Surrogate-model predictions

We ran ML-estimated r²SCAN+rVV10 on cubic TmMg(110)/cubic MgPd(110) and found that its separation work is 2.46 J m-2.
When orthorhombic cobalt digermanide (201)/half-Heusler NdPdBi(110) is calculated with ML-estimated r²SCAN+rVV10 (remark: this method failed a lab check: work of separation), the separation work is 1.87 J m-2.
When fcc silver(100)/hexagonal niobium nitride (10-10) is calculated with ML-estimated r²SCAN+rVV10, the separation work is 1.82 J m-2.
When tetragonal Y2BiO2(101)/cubic strontium oxide (100) is calculated with ML-estimated r²SCAN+rVV10 (remark: this method failed a lab check: work of separation), the separation work is 1.1 J m-2.
When rhombohedral antimony(0001)/antifluorite dirhodium phosphide (111) is calculated with ML-estimated r²SCAN+rVV10, the separation work is 1.45 J m-2.
When cubic thallium hexachloroplatinate (111)/orthorhombic SrGa2Te4(110) is calculated with ML-estimated r²SCAN+rVV10, the separation work is 0.41 J m-2.
When orthorhombic FeAl3Si2(001)/fcc palladium(100) is calculated with ML-estimated r²SCAN+rVV10, the separation work is 4.9 J m-2.
We ran ML-estimated r²SCAN+rVV10 on orthorhombic Rb2PtS2(011)/β-Zr2N2S(0001) and found that its separation work is 0.5 J m-2.
We ran ML-estimated r²SCAN+rVV10 on the calcium zirconate (001)/titanium(0001) interface (remark: this method failed a lab check: a work of adhesion's change between two substrates) and found that its ideal work of separation (W_sep) is 2.49 J m-2.
When cubic thorium mononitride (100)/tetragonal NbPd3(112) is calculated with ML-estimated r²SCAN+rVV10, the separation work is 2.75 J m-2.
We ran ML-estimated r²SCAN+rVV10 on hexagonal beryllium(0001)/rhombohedral copper indium oxide (01-12) (remark: this method failed a lab check: work of separation) and found that its separation work is 1.68 J m-2.
We ran ML-estimated r²SCAN+rVV10 on tetragonal titanium aluminide (110)/orthorhombic iron diphosphide (101) (remark: this method failed a lab check: work of separation) and found that its separation work is 3.97 J m-2.
We ran ML-estimated r²SCAN+rVV10 on Pm-3m RbAu(100) on Fm-3m LiCl(100) and found that its separation work is 0.3 J m-2.
We ran ML-estimated r²SCAN+rVV10 on WC-type molybdenum phosphide (10-11)/cubic lanthanum hexaboride (111) and found that its separation work is 2.2 J m-2.
When Im-3m Cr(100) on Fm-3m Li2Se(110) is calculated with ML-estimated r²SCAN+rVV10 (remark: this method failed a lab check: work of separation), the separation work is 0.91 J m-2.
We ran ML-estimated r²SCAN+rVV10 on fcc cobalt(111)/orthorhombic phosphorus(010) (remark: this method failed a lab check: work of separation) and found that its separation work is 2.66 J m-2.